These calculated values have been blurred a little, so none is exact

[approximate HSE06 hybrid DFT] wurtzite aluminum nitride, Zn(Al)–Va(N) center: (1+/2+) charge transition level above the VBM = 1.41 eV
[approximate HSE06 hybrid DFT] m-hafnia, La(Hf)–Zr(Hf) center (remark: the host may rearrange around La_Hf(+2)): binding energy of the complex for La(Hf)^2+ + Zr(Hf)^0 → (La(Hf)-Zr(Hf))^2+ (> 0 is attractive) = 0.4 eV